compound  space group  system  functional  remark  result
KBH4  Pnma  (001) surface  ML-r2SCAN  -  surface energy 0.15 J/m²
Ca₂GeN₂  P2₁/c  (11-1) slab  ML-r²SCAN+rVV10  -  ionization energy 3.14 eV
BaB4C2N2  Cmce  -  ML-r2SCAN  -  electronic permittivity by r2SCAN 7.51
tetragonal Zr₂Ni(101)/tetragonal CuAl₂(110) junction  -  -  ML-r²SCAN+rVV10  this method failed a lab check  work of separation 3.58 J/m²
Pu₂N₂Te  I4/mmm  (001) slab  ML-PBEsol  -  work function 5.28 eV
a-Al₂O₃ covered by La₃Al  -  -  ML-r2SCAN  a learned potential made the glass  unrelaxed work of separation 2.96 J/m²
cubic Ni₃Ge(110)/cubic TiPtGe(110)  -  -  ML-r²SCAN+rVV10 with HSE06 band edges  this method failed a lab check  electron barrier 1.03 eV
Mg₅P₂Te₂  P4₂/nmc  -  ML-r²SCAN+rVV10  -  formation energy -0.85 eV per atom
Ba₂In₂O₅  C2/c  (010) slab, from the bulk band edges  ML-HSE06  -  ionization energy 5.12 eV
Ag₂YF₅  C2/c  -  ML-r²SCAN+U  -  predicted band gap 2.38 eV
MnGa₂S₄ in bilayer form  -  -  ML-r²SCAN+rVV10  this method failed a lab check  work of separation 0.298 J/m²
Ir₂MnZr  Fm-3m  (110) slab  ML-RPBE  -  adsorption energy of H by RPBE -0.72 eV
Ba3SrGe2  P21/m  -  ML-r²SCAN+rVV10  -  formation energy -0.64 eV per atom
CsGeClBr₂  P4/mmm  -  ML-r²SCAN+rVV10  -  formation energy -1.34 eV per atom
Sr3In2Zn4  C2/m  -  ML-r2SCAN  -  plasma frequency 3.69 eV
Fr₃PtH₅  P4/mbm  H vacancy migration, path: the easiest  ML-HSE06 on a learned potential's paths  -  migration barrier 0.65 eV
Ga₃AlC₃  R3  -  ML-r2SCAN  -  formation energy 0.10 eV per atom
graţianite (Bi₂MnS₄)  -  Bi–Mn exchange defect, charge: 0  ML-r²SCAN+rVV10  -  energy to exchange two nearby atoms 0.41 eV
LaGe/AlGaN₂(0001)  -  -  ML-r2SCAN  -  interface energy 0.99 J/m²
film of a-Ga₀.₆Zr₀.₄O₁.₂₄N₀.₃₁ on AlGaAs₂  -  -  ML-r²SCAN with hybrid band edges  a learned potential made the glass; this method failed a lab check  electron barrier 0.22 eV
monolayer InSe on TiN(100)  -  -  ML-r²SCAN+rVV10 with HSE06 band edges  this method failed a lab check  electron barrier -0.11 eV
Tl₅Cd₃F₁₂  P-62m  -  ML-HSE06  -  predicted band gap 0.00 eV
Zr2Tc2C3  R3  (10-14) surface  ML-r2SCAN  -  work function 3.71 eV
orthorhombic Fe₃C(011)/cubic TlBr(110) junction  -  -  ML-r²SCAN+rVV10  this method failed a lab check  work of separation 1.14 J/m²